Machine-learning estimates, not calculations

compound; symmetry; case; theory; migration barrier [eV]
cadmium telluride CdTe; -; diffusion of interstitial Sn, singly positive; surrogate r²SCAN; 0.68
SiC; P63mc; vanadium migration by the vacancy mechanism, 4H, on Si's site, paired with a vacancy of Si, charge -2; estimated r²SCAN; 3.62
tetragonal titanium oxide TiO2; #141; diffusion of interstitial Pd, anatase, triply positive; ML-estimated r²SCAN; 1.22
hexagonal tungsten sulfide WS2; #194; diffusion of interstitial Cr, bulk 2H, singly positive; estimated r²SCAN; 1.03
hexagonal tungsten selenide WSe2; #194; diffusion of interstitial Pt, bulk 2H, doubly positive; ML-r²SCAN; 1.21
rhombohedral lithium tantalum oxide LiTaO3; #161; diffusion of interstitial Ga, rhombohedral, triply positive; ML-estimated r²SCAN; 1.98
trigonal SiO2; #154; diffusion of interstitial C, α-quartz, net charge +4; ML-predicted r²SCAN; 1.47
hexagonal Si3N4; #176; diffusion of interstitial C, β-phase, doubly negative; ML-r²SCAN; 0.97
In2O3; Ia-3; Ag migration by the interstitial mechanism, bixbyite, charge +2; ML-HSE; 0.82
tetragonal GeO2; #136; diffusion of interstitial Co, rutile, singly positive; ML-estimated r²SCAN; 0.58
zinc oxide ZnO; -; diffusion of interstitial Cu, doubly positive; surrogate r²SCAN; 0.54
cubic BN; #216; diffusion of interstitial Br, zinc-blende, singly positive; ML-r²SCAN; 2.58